# Machine-learning estimates for real and hypothetical materials

BaSrTiSe4 (P21/m, no. 11), (010) facet by ML-r²SCAN+rVV10 => surface energy σ 0.41 J m⁻²
CaAlSeO6 (P-31c, no. 163) by ML-r2SCAN => modulus of rigidity 51 GPa
Nb2Co5Si (Pbam, no. 55), (201) facet by ML-r2SCAN => vacuum work function 4.60 eV
FeSbF5 (P1) by ML-HSE06 => electronic dielectric constant 2.57
Ca2MnTiO5 (Ima2) by ML-HSE06, on the structure from r²SCAN+U => electronic dielectric constant 4.23
Ba2ZnMoO6 (Fm-3m) by ML-r2SCAN => average electron effective mass 1.75 mₑ
CuNiTe2 (P4, no. 75) by ML-r2SCAN => plasma energy ħω_p (r2SCAN) 3.60 eV
Sr4PtAu3 (Pmm2, no. 25) by ML-HSE06 => predicted band gap Eg 0.00 eV
Rh3Sc2S2 (R-3m, no. 166) by ML-r2SCAN => plasma frequency 3.42 eV
Zn2Cr3O7F (P-1, no. 2) by ML-r²SCAN+U+rVV10 => K0 180 GPa
LiSr3OsO6 (C2/c, no. 15) by ML-r2SCAN => predicted band gap Eg 1.51 eV
Ga (010)–1L-MoSi2N4 interface by ML-r²SCAN+rVV10 => unrelaxed separation energy per unit area 0.25 J m⁻²